Estimated by a model fitted to DFT

estimated HSE06 predicts that a complex of carbon on the hafnium site and a fluorine interstitial in monoclinic HfO2 has a binding energy in the neutral charge state of 1.22 eV.